ML estimates for possibly hypothetical materials (not simulated directly)

According to ML-hybrid DFT (HSE06), N on O's site in In2SnO5 (space group Cmcm) (remark: further charges may be stable) has a (0/−) CTL above the VBM of 1.52 eV. According to ML-r2SCAN+rVV10, amorphous Al39B26Si24Sr11 oxide (remark: a learned potential made the glass) has a Young's modulus (Y) of 69 GPa. According to ML-hybrid DFT (HSE06), SnSr2S3F2 (space group Pnma) has an electronic dielectric constant of 4.00. At the ML-DD-RSH-CAM level, K on Np's site in K3Bi2NpS6 (space group Amm2) (remark: further charges may be stable) shows a (+/0) CTL above the VBM of 0.66 eV. According to ML-DFT (r2SCAN), the (210) surface of MgSe (space group Fm-3m) has a γ_surf of 0.56 J/m2. At the ML-DFT (r2SCAN) level, a-Al2O3 with a largely disordered Tl3Mg overlayer (remark: a learned potential made the glass; this method failed a lab check) shows an EWF of 3.62 eV. At the ML-DFT (r2SCAN) level, Ni4CuSrNaAs3 (space group R-3) shows a ρ(300 K) of 27.4 μΩ cm. According to ML-hybrid DFT (HSE06), Cu3Ga8Al3Be6Se18 (space group Cmme) has an electronic dielectric constant of 7.07. At the ML-DFT (r2SCAN) level, the dilute limit of W doping in bcc molybdenum shows a solution energy referenced to the solute's elemental chemical potential of -0.18 eV. According to ML-DFT (r2SCAN), Zn3Zr2O7 (space group Cmc21) has a static εr of 28.7. At the ML-r2SCANh level, Hg4Ga4Ac3Sr4Ba (space group Pmc2_1) shows an enthalpy of formation of -0.54 eV atom⁻¹. According to ML-hybrid DFT (HSE06), Ni3FeSr24S16 (space group C2/m) has an estimated band gap of 0.47 eV. At the ML-DFT (r2SCAN) level, ytterbium nickel borocarbide (YbNi2B2C) (space group I4/mmm) shows an estimated band gap of 0.00 eV. According to ML-DFT (r2SCAN), Al2GaN3O12 (space group I41/a) has a high-frequency dielectric constant ε∞ (r2SCAN) of 2.52. At the ML-DFT (PBEsol) level, the (310) surface plane of Co3PaSi11 (space group Cmc2_1) shows a γ_surf of 1.56 J/m2. At the ML-DFT (r2SCAN) level, the (Cu_H + H_Cu) defect complex in alpha-cupric hypophosphite (charge: 0) shows an energy cost of swapping two nearby atoms of 1.47 eV.